At the ML-r²SCAN+rVV10 with HSE06 band edges level, Rh(111) on MgF2(110) (rutile structure) shows an electron barrier of 3.31 eV.